Surrogate-model predictions

zinc-blende GeSi, vanadium interstitial defect paired with a F interstitial defect, an ordered alloy
functional: ML-predicted hybrid DFT (HSE06)
complex binding energy (Fermi level at the valence band maximum, > 0 is attractive): 0.32 eV

alpha-quartz SiO2 [P3221], interstitial F next to interstitial O
functional: ML-estimated HSE06
pair binding energy (F_i(-1) + O_i(-2) → F_i–O_i(-3)): -1.01 eV

BAs, Cd(B) diffusing via V(B) carrying total charge -4, zinc-blende
functional: surrogate r2SCAN
long-range migration barrier: 3.75 eV

wurtzite AlN, In on Al's site next to interstitial Cl
functional: ML-HSE06
pair binding energy for a Fermi level at the valence band's top: 0.07 eV

BN [F-43m], C on B's site next to Hf on B's site
functional: ML-predicted HSE06
remark: shallow levels aren't counted
-1/-2 charge-state transition energy above the VBM: 5.37 eV

monoclinic ZrO2, C on O's site next to interstitial K
functional: ML-estimated HSE06
energy released by the reaction C_O(+6) + K_i(+1) → C_O–K_i(+7): -0.65 eV

zinc-blende GaAs [F-43m], complex of a Zr_Ga substitution and an As_i interstitial
functional: estimated HSE06
remark: shallow levels aren't counted
transition level above valence band (+2/+1): 0.34 eV

Si, substitutional C on the Si sublattice diffusing with a Si vacancy in the +1 charge state, diamond-cubic
functional: ML-estimated HSE06
diffusion barrier: 2.77 eV